Predictions of a model fitted to DFT for real and hypothetical materials

ML-r2SCAN+rVV10 run on bilayer CrAg2S4 (remark: this method failed a lab check) finished: work of separation = 0.31 J/m²